Approximate values: calculated results with some random noise added.

Turning to Fd-3m SrPd2(100) on Fm-3m Co(100), the approximate r2SCAN+rVV10 work per unit area to separate the interface into two free surfaces amounts to 3.26 J m⁻².
The approximate dielectric-dependent hybrid+SOC number for the valence band discontinuity ΔEv (positive if higher in the first layer) of a β-AlInxGa1−xO3 (x = 0.25)/β-(AlxIn1−x)2O3 (x = 0.75) heterostructure, pseudomorphic on β-Al0.25Ga1.75O3(−201) (remark: this method failed a lab check: barrier for holes) is about -0.05 eV.
Estimated migration barrier for 3D diffusion for K migration by the interstitial mechanism in ZnSe (F-43m, zinc-blende, charge +1) (approximate r²SCAN): about 0.44 eV.
According to approximate r²SCAN, the activation energy of diffusion for In migration by the vacancy mechanism in Rh (Fm-3m, fcc, on Rh's site, paired with a vacancy of Rh) equals 3.5 eV.
As for the Au_{Si}-Fe_{i} associate in Si, the complex binding energy (positive means attraction) for neutral defects with approximate HSE06 comes out at about 0.68 eV.
For a system consisting of PdSi/AlGaAs2(001) (remark: this method failed a lab check: a barrier's change between two contacts on one III–V crystal; this method failed a lab check: a barrier's change between two nitrides or other such compounds on Si or Ge), the approximate r2SCAN with HSE06 band edges n-type SBH is 0.9 eV.
Property: complex binding energy (positive means attraction) for C_{As}′ + Zn_{Ga}′ -> (C_{As}–Zn_{Ga})′′; system: C on As's site next to Zn on Ga's site in CuAu-I ordered InGaAs2 (P-4m2, an ordered alloy); approximate HSE06 value: about -0.1 eV.
For vacancy-mediated In diffusion on the C sublattice in diamond-cubic C (Fd-3m, singly positive) (remark: At the highest saddle the closed shell isn't the lowest electronic state), the approximate HSE06 migration barrier for 3D diffusion is 11.81 eV.
For reference, the approximate HSE06 interface segregation energy with respect to a bulk-like site in Si0.5Ge0.5 for C incorporated on Ge or Si sites at the boundary between the Si0.5Ge0.5 layer and the underlying Si(111) (sheet concentration of 1.95×10¹⁴ atoms/cm²) (remark: the alloy is an ordered stand-in) is about -0.15 eV.
For a system consisting of In for Si in plane 3 (site 4, with 1 Ti and 4 Si as neighbours) at a contact of amorphous Ti0.50Si0.50 on Si, sample 11, the approximate r2SCAN (VASP, relaxed, spin orbit: False) electron Schottky barrier shift ΔφBn is 0.2 eV.
The table lists the approximate r²SCAN activation barrier for 3D migration (upper bound) for Pd hopping between interstitial positions in ordered zinc-blende In0.5Ga0.5As (P-4m2, net charge 0) as about 0.22 eV.
Here the complex binding energy (positive means attraction) for Fermi energy at the valence band edge for the F_{O}-Ga_{Sn} associate in α-SnO (P4/nmm) is given by approximate HSE06 as about 0.01 eV.
Based on approximate HSE06, the complex binding energy (positive means attraction) for Fermi energy at the conduction band edge for Sc on Si's site next to a vacancy of Si in 4H-SiC (P63mc) (remark: Sc_Si–v_Si(-4) may not be converged; Sc_Si–v_Si can rearrange into a lower defect; v_Si(-4) may not be converged; v_Si can rearrange into a lower defect) is estimated at about -1.1 eV.
In approximate HSE06, the E(impurity in Si0.75Ge0.25) − E(impurity in Si) associated with Se incorporated on Ge or Si sites at the boundary between the Si0.75Ge0.25 layer and the underlying Si(110) (sheet concentration of 1.19×10¹⁴ atoms/cm²) (remark: the alloy is an ordered stand-in) is about -0.06 eV.
The value we adopt for the approximate r²SCAN interface segregation energy with respect to a bulk-like site in Si0.5Ge0.5 of In in place of Ge or Si at the interface of Si0.5Ge0.5 on Si(111) (1.95×10¹⁴ per cm²) (remark: the alloy is an ordered stand-in) is about 0.03 eV.
Approximate r2SCAN (VASP, relaxed) | the S-doped a-Ti0.50(Si,Ge)0.50/Si0.5Ge0.5 contact (wide-cell sample 7, dopant on Ge site 8 in plane 3, with 2 Ge and 2 Si neighbors) | electron Schottky barrier shift ΔφBn | about -0.23 eV
When the Ga_{Cd}-H_{i} associate in Cd1 Te1 is treated with approximate r²SCAN, the (2+/0) CTL above the VBM is 0.4 eV.
For the cubic CdSe(110)/orthorhombic Au2O3(010) heterointerface, we find the approximate r2SCAN+rVV10 with HSE06 band edges valence band discontinuity ΔEv (positive if higher in the film) to be 0.2 eV.
